Machine-learning estimates, not calculations

{"compound": "Li (110)/Dy₂O₃ (110) junction", "method": "surrogate r2SCAN+rVV10", "remark": "this method failed a lab check: work of separation", "interfacial work of separation [J/m2]": 1.5}
{"compound": "YB₂ (112̄0)/V₂AlC (0001) junction", "method": "surrogate r2SCAN+rVV10", "interfacial work of separation [J/m2]": 3.7}
{"compound": "Bi₂S₃ (100)/cubic GaN (110) junction", "method": "surrogate r2SCAN+rVV10", "interfacial work of separation [J/m2]": 0.5}
{"compound": "Pt (111)/BiTaO₄ (010) junction", "method": "surrogate r2SCAN+rVV10", "remark": "this method failed a lab check: work of separation", "interfacial work of separation [J/m2]": 0.8}
{"compound": "P4/nmm CaHBr(001) on R-3m CuCrO2(1-102)", "method": "surrogate r2SCAN+rVV10", "interfacial work of separation [J/m2]": 0.3}
{"compound": "Ir₂P (110)/V₃S (110) junction", "method": "surrogate r2SCAN+rVV10", "interfacial work of separation [J/m2]": 3.6}
{"compound": "TiAl (001)/Co₂FeGa (100) junction", "method": "surrogate r2SCAN+rVV10", "interfacial work of separation [J/m2]": 5.8}
{"compound": "Hf (0001)/TbZn (111) junction", "method": "surrogate r2SCAN+rVV10", "interfacial work of separation [J/m2]": 2.8}
{"compound": "F-43m SiGe(110) on R-3 Y6WO12(11-20)", "method": "surrogate r2SCAN+rVV10", "interfacial work of separation [J/m2]": 1.1}
{"compound": "Pm-3m PrHg(110) on I-42d ZnSiAs2(100)", "method": "surrogate r2SCAN+rVV10", "remark": "this method failed a lab check: work of separation", "interfacial work of separation [J/m2]": 1.6}
{"compound": "P-3m1 Sc2C(0001) on P4/mmm Sr2Nb5O9(001)", "method": "surrogate r2SCAN+rVV10", "interfacial work of separation [J/m2]": 2.4}
{"compound": "Fm-3m Au(111) on P21/c Ba2TiO4(001)", "method": "surrogate r2SCAN+rVV10", "remark": "this method failed a lab check: work of separation", "interfacial work of separation [J/m2]": 0.7}
{"compound": "P-6m2 WN(10-12) on Fm-3m HfC(100)", "method": "surrogate r2SCAN+rVV10", "interfacial work of separation [J/m2]": 3.3}
{"compound": "Fm-3m Al(100) on Pnma Ni2Si(100)", "method": "surrogate r2SCAN+rVV10", "interfacial work of separation [J/m2]": 3.6}
{"compound": "Pnma Sr3SiO(100) on Fm-3m PbS(110)", "method": "surrogate r2SCAN+rVV10", "interfacial work of separation [J/m2]": 1.3}
{"compound": "Pm-3m TiRe(110) on Pm-3m SmRh(111)", "method": "surrogate r2SCAN+rVV10", "interfacial work of separation [J/m2]": 3.8}
{"compound": "YbHg (100)/Fe₂B (001) junction", "method": "surrogate r2SCAN+rVV10", "interfacial work of separation [J/m2]": 3.5}
{"compound": "K(110) on LaInO3(010) (orthorhombic perovskite structure)", "method": "surrogate r2SCAN+rVV10", "remark": "this method failed a lab check: a work of adhesion's change between two substrates", "interfacial work of separation [J/m2]": 2.2}
{"compound": "Fd-3m HfW2(100) on P63/mmc Nb2AlC(0001)", "method": "surrogate r2SCAN+rVV10", "interfacial work of separation [J/m2]": 5}
{"compound": "MgH₂ (110)/LiAlGe (110) junction", "method": "surrogate r2SCAN+rVV10", "interfacial work of separation [J/m2]": 0.7}
{"compound": "Ti₃O (0001)/Ti₂GaC (0001) junction", "method": "surrogate r2SCAN+rVV10", "interfacial work of separation [J/m2]": 4.5}
{"compound": "In₄Sn₃O₁₂ (001)/AgBr (100) junction", "method": "surrogate r2SCAN+rVV10", "interfacial work of separation [J/m2]": 0.7}
{"compound": "PdAs₂ (110)/UO₃ (110) junction", "method": "surrogate r2SCAN+rVV10", "remark": "this method failed a lab check: work of separation", "interfacial work of separation [J/m2]": 1}
{"compound": "LaZn₅ (101̄0)/ThN (111) junction", "method": "surrogate r2SCAN+rVV10", "interfacial work of separation [J/m2]": 2.5}